crystal  space group  system  method  remark  result
LaTe on SiGe(001)  -  -  ML-r²SCAN with HSE06 band edges  this method failed a lab check  Schottky barrier Φn 0.63 eV
Ba3Be2Si6As18 (100) surface  P21, No. 4  from the bulk band edges  ML-r2SCAN  -  ionization potential (IP) 4.52 eV
Cr4C3  R-3m, No. 166  -  ML-r2SCAN  -  shear modulus μ 147 GPa
LuNbO4  I41/a  Ca on O's site  ML-r²SCAN with HSE06 band edges  further charges may be stable  trap level Et − Ev (1+/0) 4.06 eV
TlCu7O12  Im-3, No. 204  -  ML-HSE06  -  predicted bandgap energy 1.39 eV
I-42d MgGeAs2(001)/P42/nmc HfO2(101) interface  -  -  ML-r²SCAN+rVV10 with HSE06 band edges  -  valence band offset Ev(MgGeAs2) − Ev(HfO2) 3.61 eV
CsGaTe2  I-42d, No. 122  Cs_{i} diffusion, ion charge: 1, path: the easiest  ML-HSE06 on a learned potential's paths  -  activation energy for migration 0.07 eV
a-Si0.41C0.33H0.16N0.1 (mass density 2.369 g cm⁻³)  -  -  ML-r2SCAN  a learned potential made the glass  ε(0) 8.8
palladium  -  dilute-limit Bi incorporation  ML-r2SCAN  -  solution energy relative to the elemental solute -0.96 eV
KScTa2PbSe2O12  P-1  -  ML-HSE06  -  high-frequency dielectric constant 3.75
β-(In0.125Ga0.875)2O3–β-(Al0.75In0.25)2O3 heterointerface grown on β-Al0.25Ga1.75O3(010)  -  -  an ML model of a dielectric-dependent hybrid + SOC  this method failed a lab check  valence band offset Ev(β-In0.25Ga1.75O3) − Ev(β-Al1.5In0.5O3) 0.20 eV
lanthanum arsenate  P21/c, No. 14  -  ML-HSE06  -  static dielectric constant 13.7
Ba2Y3Ho3MgO12  P212121, No. 19  -  ML-DD-r²SCANH  4f levels left out  predicted bandgap energy 6.67 eV
Cr2C4N2O3SI  P-1, No. 2  -  ML-r²SCAN+rVV10  -  CBM effective mass 9.3 m_0
MoSe2Cl12  Fdd2, No. 43  -  ML-r²SCAN+U+rVV10  -  effective hole mass 8.6 m_0
Dy2PdZn16  R3m  -  ML-r2SCAN  -  intrinsic resistivity at 300 K 27.3 μΩ·cm